A fitted model's guesses for known or invented materials (not simulated directly)

Li6MgP4O15 (space group P1) | ML-PBEsol+U | electronic permittivity 2.4
ScGaHfO5 (space group I4/mmm) | ML-HSE06 | estimated band gap 4.8 eV
RuAsO3 (space group P-31m) | ML-HSE06, on the structure from r2SCAN+U | electronic permittivity 5.6
MgP2O6 (space group C2/c), F on O's site | ML-HSE06 (remark: further charges may be stable) | transition level above valence band (+1/0) 4.7 eV
Sc2CoGa2 (space group C2/m) | ML-r2SCAN (remark: without LO-TO splitting) | top optical phonon 277 cm-1
Ba2SrZn3Cu3Ge6 (102) surface (space group I-4m2) | ML-r2SCAN | surface energy 0.8 J/m2
In6Sn12C2SN3 (11-22) surface (space group P-31c) | ML-r2SCAN | surface energy 0.5 J/m2
HgSnI4 (space group P2/m) | ML-HSE06 | estimated band gap 1.8 eV